At the ML-r2SCAN+rVV10 with HSE06 band edges level, CoPt(101) [P4/mmm] on a CdF2(111) [Fm-3m] substrate (remark: this method failed a lab check) shows a Φ_Bn of 0.7 eV.

According to ML-r²SCAN, the (100) surface of Pd3Al2 in Imm2 has a specific surface energy of 1.5 J/m².